Estimated by a model fitted to DFT

[ML-estimated HSE06] c-Si, extra, interstitial Cu atom next to a Na atom at an interstitial site: binding energy in the neutral charge state = 0.37 eV